crystal; symmetry; method; volume [Å³ per atom]
monoclinic W4InMn2CuO16; P2/c, No. 13; ML-HSE06; 11.7